Machine-learning estimates, not calculations

Compound & Space group & Case & Functional & Remark & Result \\
\hline
rock-salt MgO & - & Sb_Mg-Li_i pair & ML-estimated HSE06 & shallow levels aren't counted & (+4/+3) level measured from the valence band maximum 2.4 eV \\
BN & F-43m & complex of substitutional oxygen on the nitrogen sublattice and a Sr_B substitution & ML-predicted HSE06 & shallow levels aren't counted & ε(+1/0) above the valence band maximum 0.89 eV \\
InGaZnO4 & P2/m & complex of In in place of one O atom and Na on the In site, an ordered alloy & ML-HSE06 & shallow levels aren't counted & energy of the +4/+3 transition above the valence band top 0.59 eV \\
diamond cubic Si & - & Cr_i interstitial beside a Sb atom occupying a Si site & ML-HSE06 & shallow levels aren't counted & thermodynamic +2/+1 level above the valence band 0.7 eV \\
α-Al2O3 & - & P on O's site next to a vacancy of O & surrogate HSE06 & shallow levels aren't counted & transition level above valence band (-2/-3) 7.99 eV \\
hafnon, HfSiO4 & - & Si replacing a Hf atom next to an extra, interstitial Cu atom & surrogate HSE06 & shallow levels aren't counted & E(+3/+2) − E_VBM 0.3 eV \\
hexagonal La2O3 & P-3m1 & Ga replacing a La atom paired with Ti in place of one La atom & estimated HSE06 & shallow levels aren't counted & +2/+1 thermodynamic level (from VBM) 0.4 eV \\
wurtzite AlN & - & Fe on Al's site next to interstitial N & surrogate HSE06 & shallow levels aren't counted & ε(-1/-2) − E_V 4.07 eV \\
zinc-blende SiC & - & N_C-Li_i pair & ML-HSE06 & shallow levels aren't counted & +2/0 level, VBM-referenced 2.07 eV \\
β-Ga2O3 & C2/m & interstitial C as a nearest neighbour of an interstitial O atom & estimated HSE06 & shallow levels aren't counted & location of ε(+2/0) above the valence band edge 2.09 eV \\
alpha-quartz GeO2 & P3121 & Na_Ge-Si_Ge complex & estimated HSE06 & shallow levels aren't counted & ε(-2/-3) − E_V 3.36 eV \\
cubic diamond (carbon) & - & substitutional gold dopant neighboring a substitutional vanadium dopant & ML-HSE06 & shallow levels aren't counted & transition level above valence band (-1/-2) 4.4 eV \\
tetragonal SnO & - & complex of a Mg_Sn substitution and zinc replacing a tin atom & ML-HSE06 & shallow levels aren't counted & -1/-2 charge-state transition energy above the VBM 0.46 eV \\
alpha-quartz SiO2 & - & complex of a P atom occupying a Si site and a Be atom at an interstitial site & ML-estimated HSE06 & shallow levels aren't counted & ε(+1/-1) referenced to the valence band edge 6.53 eV \\
zinc-blende GaAs & - & Ti on Ga's site next to Zn on Ga's site & ML-HSE06 & shallow levels aren't counted & 0/-1 thermodynamic level (from VBM) 0.97 eV \\
rutile SnO2 & - & nearest-neighbor pair of lanthanum replacing a tin atom and lanthanum at a tin site & estimated HSE06 & shallow levels aren't counted & thermodynamic charge transition level (+1/0) from the valence band 0.69 eV \\